Properties predicted by machine learning (not calculations):

Formula  Symmetry  Functional  Remark  Magnetisation μ0M [T]
tetragonal Sr₂CuN₂  No. 139  ML-optB86b-vdW  -  0.052
rhombohedral Pr₃Ni₇Rh₂  No. 166  ML-r2SCAN  4f moments left out  0.162
NbNiAsSe5  C2  ML-r2SCAN+rVV10  -  0.005
rhombohedral Hf₆Sc₆Ga₃Co₅Cu₁₀  No. 160  ML-r2SCAN  -  0.012
Ba2Mn2Pd5  Pbam  ML-r2SCAN+U  -  0.007
monoclinic MnUO₆  No. 5  ML-r2SCAN+rVV10  -  0.042
triclinic Zr₁₂Sn₂MoZnO₃₂  No. 1  ML-r2SCAN  -  0.009
triclinic Na₆TiCrNO₈  No. 2  ML-r2SCAN  -  0.034